ML-DFT (r2SCAN) predicts that amorphous 85TiO₂–15MgO (mol%) (remark: a learned potential made the glass) has an ε(0) of 28.4.
ML-r2SCAN+rVV10 with HSE06 band edges predicts that the monolayer Bi₂Te₃/TiN (100) interface (remark: this method failed a lab check) has a Schottky barrier Φ_n of -0.89 eV.
ML-r2SCAN+rVV10 gives the Cu₃Se₂O₆Cl₂ bilayer (remark: this method failed a lab check) a separation energy per unit area of 0.270 J m⁻².
ML-DFT (r2SCAN) predicts that AlTi₄N₅ (P3m1, #156) has a direction-averaged coefficient of linear thermal expansion (CLTE) at room temperature of 7.0 ppm/°C.
ML-r2SCAN+rVV10 predicts that the VTe₂Cl₂ bilayer (remark: this method failed a lab check) has a separation energy per unit area of 0.255 J m⁻².
ML-DFT (r2SCAN) predicts that Sc₃AsSi₂ (Pmc2₁, #26) has a modulus of rigidity (G) of 63 GPa.
ML-DFT (r2SCAN) predicts that LiBaLuO₃ (Cmcm, #63) has a hole effective mass of 2.10 m_e.
ML-DFT (r2SCAN) gives KTlCa₅Nb₈O₂₆ (Cm, #8) an estimated VBM–CBM gap of 1.99 eV.
ML-HSE06+SOC predicts that In₀.₃₁₂₅Ga₀.₆₈₇₅As₀.₉₃₇₅P₀.₀₆₂₅/Al₀.₇₅In₀.₂₅P (substrate: GaAs(001)) (remark: this method failed a lab check) has a valence band offset (first layer relative to the second layer) of 0.92 eV.
ML-DFT (r2SCAN) gives amorphous N62B21Sc17 (remark: a learned potential made the glass; the modulus is about 15% above a fully relaxed glass's) a tensile modulus of 135 GPa.
ML-r2SCAN+rVV10 predicts that Ru (0001) in contact with W₂C (111) (remark: this method failed a lab check) has an interface separation energy of 4.37 J m⁻².
ML-r2SCAN+U predicts that K₂Ni₂Mo₃O₁₂ (P2₁/c, #14) has a hole effective mass of 14.8 m_e.
ML-DD-RSH-CAM with spin-orbit coupling predicts that BaSbF5 (Pbcm) has an estimated VBM–CBM gap of 8.60 eV.
ML-hybrid DFT (HSE06) gives a LiScCoSb(110) slab (F4̄3m, #216) (from the bulk band edges) an ionization potential of 3.45 eV.
ML-hybrid DFT (HSE06) predicts that Li2ZnCdBi2 (P-4m2) has an estimated VBM–CBM gap of 0.00 eV.
ML-r2SCAN+rVV10 gives K₂AuAs (Cmcm, #63) (remark: without LO-TO splitting) an ω_max(Γ) of 214 cm⁻¹.